# Properties predicted by machine learning for real and hypothetical materials

With ML-HSE06, we obtain for MnHf$_{14}$ZrO$_{32}$ (space group P1, no. 1) a predicted band-gap energy of 3.3 eV.
Calculations on Li$_2$Ti$_2$B$_3$Ru$_3$ (space group R$\bar{3}$m, no. 166) with ML-HSE06 yield a predicted band-gap energy of 0.0 eV.
Calculations on C12H4N2S2 (space group P-1) with ML-HSE06 yield a predicted band-gap energy of 1.8 eV.
With ML-HSE06, we obtain for ordered Mg$_{0.8}$Cd$_{0.2}$O (space group R$\bar{3}$m, no. 166) a predicted band-gap energy of 4.1 eV.